Machine-learning estimates, not calculations

When Pnma Ni3B(010) on P63/mmc Ti(0001) is calculated with ML-estimated r2SCAN+rVV10, the work of separation W<sub>sep</sub> is 5.81 J/m².
When Mg(10-11) deposited on TaAs(001) is calculated with ML-estimated r2SCAN+rVV10, the work of separation W<sub>sep</sub> is 2.85 J/m².
We ran ML-estimated r2SCAN+rVV10 on Sn(110) deposited on TaRuSb(110) (remark: this method failed a lab check: work of separation) and found that its work of separation W<sub>sep</sub> is 2.26 J/m².
We ran ML-estimated r2SCAN+rVV10 on Dy(10-10) deposited on Ti<sub>3</sub>Se<sub>4</sub>(11-20) and found that its work of separation W<sub>sep</sub> is 1.97 J/m².
When NiGe(001) deposited on NbTe<sub>2</sub>(20-1) is calculated with ML-estimated r2SCAN+rVV10, the work of separation W<sub>sep</sub> is 0.81 J/m².
When MgNb<sub>2</sub>O<sub>6</sub>(100) deposited on BaZnO<sub>2</sub>(0001) is calculated with ML-estimated r2SCAN+rVV10, the work of separation W<sub>sep</sub> is 1.72 J/m².
We ran ML-estimated r2SCAN+rVV10 on Ir<sub>2</sub>Si(010) deposited on LaRh<sub>2</sub>(110) and found that its work of separation W<sub>sep</sub> is 3.94 J/m².
When InTe(110) deposited on ScNiSb(110) is calculated with ML-estimated r2SCAN+rVV10 (remark: this method failed a lab check: work of separation), the work of separation W<sub>sep</sub> is 1.89 J/m².
When YIr<sub>2</sub>(100) deposited on TiIr<sub>3</sub>(110) is calculated with ML-estimated r2SCAN+rVV10, the work of separation W<sub>sep</sub> is 4.42 J/m².
When R-3m Bi3Se4(0001) on I4/mmm TaNi2(112) is calculated with ML-estimated r2SCAN+rVV10, the work of separation W<sub>sep</sub> is 2.32 J/m².
We ran ML-estimated r2SCAN+rVV10 on the Hf(0001)–MoSi-terminated Mo<sub>3</sub>Si(001) interface (remark: this method has passed no lab check, and failed one on pairs that react) and found that its work of separation W<sub>sep</sub> is 4.2 J/m².
When the Ru(0001)–MgSiN<sub>2</sub>(100) interface is calculated with ML-estimated r2SCAN+rVV10 (remark: this method failed its lab check), the work of separation W<sub>sep</sub> is 2.58 J/m².
When TiSi(210) deposited on NiSi(011) is calculated with ML-estimated r2SCAN+rVV10, the work of separation W<sub>sep</sub> is 2.87 J/m².
When the Cd(0001)–RuO<sub>2</sub>(110) interface is calculated with ML-estimated r2SCAN+rVV10 (remark: this method has passed no lab check, and failed one on pairs that react), the work of separation W<sub>sep</sub> is 1.4 J/m².
When Li<sub>2</sub>S(111) deposited on BaSnO<sub>3</sub>(100) is calculated with ML-estimated r2SCAN+rVV10, the work of separation W<sub>sep</sub> is 1.18 J/m².
When P3121 IrGe4(10-11) on P63/mmc Hf(10-10) is calculated with ML-estimated r2SCAN+rVV10, the work of separation W<sub>sep</sub> is 3.54 J/m².
We ran ML-estimated r2SCAN+rVV10 on the Pb(111)–CaF<sub>2</sub>(110) interface (remark: this method failed a lab check: a work of adhesion's change between two substrates) and found that its work of separation W<sub>sep</sub> is 0.33 J/m².
We ran ML-estimated r2SCAN+rVV10 on TiAl(101) on BeO(11−20) (wurtzite structure) (remark: this method failed a lab check: a work of adhesion's change between two substrates) and found that its work of separation W<sub>sep</sub> is 0.95 J/m².
When TaAs<sub>2</sub>(20-1) deposited on NaN<sub>3</sub>(01-12) is calculated with ML-estimated r2SCAN+rVV10 (remark: this method failed a lab check: work of separation), the work of separation W<sub>sep</sub> is 0.38 J/m².
We ran ML-estimated r2SCAN+rVV10 on GeS(100) deposited on RbTbSe<sub>2</sub>(10-14) and found that its work of separation W<sub>sep</sub> is 0.45 J/m².
We ran ML-estimated r2SCAN+rVV10 on I4/mmm Ca4Bi2O(001) on Aea2 Si2CN4(100) and found that its work of separation W<sub>sep</sub> is 0.95 J/m².
We ran ML-estimated r2SCAN+rVV10 on orthorhombic perovskite BaTiO<sub>3</sub>(100) deposited on Ba<sub>2</sub>PdF<sub>6</sub>(100) and found that its work of separation W<sub>sep</sub> is 1.54 J/m².
When the Nb(110)–PbO(001) interface is calculated with ML-estimated r2SCAN+rVV10 (remark: this method failed a lab check: a work of adhesion's change between two substrates), the work of separation W<sub>sep</sub> is 0.72 J/m².
When R-3m SrCN2(11-20) on Fm-3m CrN(100) is calculated with ML-estimated r2SCAN+rVV10, the work of separation W<sub>sep</sub> is 1.11 J/m².
We ran ML-estimated r2SCAN+rVV10 on Ti(0001) deposited on RbDyS<sub>2</sub>(0001) (remark: this method failed a lab check: work of separation) and found that its work of separation W<sub>sep</sub> is 0.37 J/m².
When Pm-3m HfRu(110) on P21/m MoTe2(001) is calculated with ML-estimated r2SCAN+rVV10, the work of separation W<sub>sep</sub> is 1.8 J/m².
We ran ML-estimated r2SCAN+rVV10 on Pnma Ni2Si(101) on C2/c Cu6Sn5(001) and found that its work of separation W<sub>sep</sub> is 2.61 J/m².
When I41/a CaWO4(101) on P42/mnm SnO2(110) is calculated with ML-estimated r2SCAN+rVV10, the work of separation W<sub>sep</sub> is 0.62 J/m².
We ran ML-estimated r2SCAN+rVV10 on NbPd<sub>3</sub>(001) deposited on BiCuS<sub>2</sub>(001) (remark: this method failed a lab check: work of separation) and found that its work of separation W<sub>sep</sub> is 2.17 J/m².
When Mo<sub>5</sub>Ge<sub>3</sub>(101) deposited on RhF<sub>3</sub>(01-12) is calculated with ML-estimated r2SCAN+rVV10 (remark: this method failed a lab check: work of separation), the work of separation W<sub>sep</sub> is 2.86 J/m².
We ran ML-estimated r2SCAN+rVV10 on Im-3m W(110) on R-3 CaSnO3(01-12) (remark: this method failed a lab check: work of separation) and found that its work of separation W<sub>sep</sub> is 2.28 J/m².
We ran ML-estimated r2SCAN+rVV10 on zinc-blende BN(110) deposited on t-ZrO<sub>2</sub>(101) and found that its work of separation W<sub>sep</sub> is 1.37 J/m².